{"compound": "AgSO3F", "space_group": "P21", "system": "O on F's site", "method": "ML-DD-RSH-CAM", "remark": "further charges may be stable", "transition level above valence band (0/-1) [eV]": 2.92}
{"compound": "film of Hf3Si2(110) on cubic La2O3(110)", "method": "ML-r²SCAN+rVV10 with HSE06 band edges", "remark": "this method failed a lab check", "electron barrier [eV]": 0.79}
{"compound": "Cs2Na6Mo5F25", "space_group": "P-1", "method": "ML-HSE06", "estimated band gap [eV]": 1.53}
{"compound": "Lu-Au-Al compound LuAu3Al7", "space_group": "#167", "method": "ML-r2SCAN", "bulk modulus [GPa]": 116}
{"compound": "YPt2GaAl", "space_group": "I-4m2", "method": "ML-r2SCAN", "estimated band gap [eV]": 0.00}
{"compound": "Sc7Tl7FeTe8Se7", "space_group": "Pmn21", "method": "ML-r²SCAN+rVV10", "formation energy [eV per atom]": -1.12}
{"compound": "Rh(111)/PtSe2 monolayer junction", "method": "ML-r²SCAN+rVV10 with HSE06 band edges", "remark": "this method failed a lab check", "electron barrier [eV]": 1.17}
{"compound": "Sn(101)/WSi2N4 monolayer junction", "method": "ML-r²SCAN+rVV10", "unrelaxed work of separation [J/m²]": 0.29}
{"compound": "LaZn3P3 (lanthanum zinc phosphide)", "space_group": "#194", "method": "ML-r2SCAN", "electronic permittivity by r2SCAN": 12.2}
{"compound": "largely disordered GaTl–a-HfO2 interface", "method": "ML-r2SCAN", "remark": "a learned potential made the glass", "unrelaxed work of separation [J/m²]": 0.49}
{"compound": "KNb3O8 (potassium niobium oxide)", "space_group": "#63", "method": "ML-r2SCAN", "static dielectric constant": 16.1}
{"compound": "Ca1 Fe1 Li1 Mg2 N4 Sr1", "space_group": "#11", "method": "ML-DD-RSH-CAM with spin-orbit coupling", "estimated band gap [eV]": 2.92}